These notes report only estimates from a machine-learned model of what the named methods would give, not calculations or measurements. Some random noise has been added.

For a single Au atom replacing Ge paired with the Br-on-Ge substitution at nearest-neighbour distance in germanium (remark: all defects neutral), the ML-predicted HSE06 pair binding energy is about 1.67 eV.
Note on Ga substituting for Si at the boundary between SiGe(001) and a film of Sr5Si3 (remark: an idealized interface): best-site segregation energy with ML-predicted r2SCAN is -0.9 eV.
Going by ML-predicted r2SCAN, the energy of segregation (dopant at the optimal interface site minus dopant in the semiconductor) for an extra B atom between lattice sites sitting between the Ni3Sn4 film and the Si(001) surface (remark: an idealized interface) should be -2.54 eV.
Next is a vacant site bordered by two S and two B in substitutional positions in Si (Fd-3m), where ML-predicted HSE06 puts the total neutral-cluster binding energy at 7.2 eV.
The total vacancy-dopant binding energy that ML-predicted HSE06 assigns to a complex of one vacancy and two Sb and one As on adjoining lattice sites in Ge (Fd-3m) (remark: all defects neutral) is about 4.8 eV.
The ML-predicted r2SCAN value of the interfacial work of separation (both surfaces relaxed, impurity retained by the one that binds it more strongly) for the Na(110)/Ru-ended caesium chloride-type RuSi(111) junction incorporating 1.1e15 atoms/cm² of N (remark: not checked against measurements) is about 1.37 J/m2.
Next is the Os(0001)-on-W-ended WC(0001) (tungsten carbide structure) interface carrying an amount of Si equivalent to 0.38 ML (remark: this method has passed no lab check, and failed one on pairs that react), where ML-predicted r2SCAN+rVV10 puts the relaxed work of separation at 3.45 J/m2.
The ML-predicted r2SCAN functional places the segregation energy per dopant atom for the Be-on-Si substitution in the interfacial region of HfN/SiGe(110) (remark: an idealized interface) at -0.04 eV.
ML-predicted r2SCAN minimum segregation energy (interface minus semiconductor interior, at the most favourable site) for the Sb-on-Si substitution at the buried interface of Sc-covered SiGe(110) (remark: an idealized interface): -1.35 eV.
The short answer is that the ML-predicted HSE06 neutral-state binding energy for interstitial Mo immediately neighbouring a single Pt atom replacing Mo in MoS2 (P63/mmc) is 1.7 eV.
